This document contains no calculations or measurements, only machine-learned estimates of what each named method would give. Some random noise has been added.

The entry for a vacant site bordered by one Zn and two Se in substitutional positions in Ge (remark: all defects neutral) records the ML-HSE06 cumulative binding energy as about 5.26 eV.
The ML-HSE06 result for the defect-pair binding energy of an extra Mo atom between lattice sites immediately neighbouring a single Cl atom replacing Si in silicon (remark: all defects neutral) is 1.62 eV.
Question: For SiGe with one Pt atom in place of a host Si atom sitting right next to Sb on the Ge sublattice, what is the pair binding strength (energy by which the neutral pair lies below its separate neutral constituents) in ML-HSE06? Answer: about 1.2 eV.
Q: What is the ML-HSE06 pair binding energy (neutral charge states, negative if unbound) for a complex of a substitutional Zr atom and Zr on the Si sublattice at nearest-neighbour separation in silicon? A: 2.52 eV.
Turning to a complex of Cu substituting for Si and substitutional Na on the Si site at nearest-neighbour separation in SiGe, ordered as zinc blende (the real alloy is random) (remark: all defects neutral), the ML-HSE06 defect-pair binding energy amounts to 0.6 eV.
If ML-HSE06 is used for the N4V cluster in Si (Fd-3m) with an interstitial W atom attached, the resulting attachment energy (one extra neutral interstitial joining a neutral cluster, positive if bound) is -0.15 eV.
The ML-HSE06 value of the full dissociation energy (cost of separating the cluster into a vacancy and individual dopants, all neutral) for the SBi3V cluster in silicon is 8.2 eV.
In the case of an extra Na atom between lattice sites held at the Sb2V cluster in germanium, the neutral-interstitial binding energy from ML-HSE06 is about 1.27 eV.
Estimated binding energy (neutral pair relative to its separate neutral parts, positive if bound) for the Na-on-Ge substitution and Au substituting for Si on neighbouring sites in SiGe (ML-HSE06): 1.4 eV.
For the neutral binding energy (referenced to the two isolated neutral defects, positive if pairing is favoured) of one C atom in an interstitial position directly beside Mo substituting for Si in silicon, ML-HSE06 yields about 2.4 eV.
In the ML-HSE06 description of one W atom in an interstitial position added to a vacancy whose nearest neighbours include four Al in germanium, the attachment energy (one extra neutral interstitial joining a neutral cluster, positive if bound) is about 2.8 eV.
Our ML-HSE06 estimate of the pairing energy (isolated neutral defects minus neutral pair, positive if bound) for Ta occupying one Ge site next to Sn occupying one Ge site in germanium is 0.3 eV.
ML-HSE06 | Se on the Si sublattice with W on the Si sublattice as its nearest neighbour in Si (Fd-3m) | neutral-state binding energy | 1.8 eV
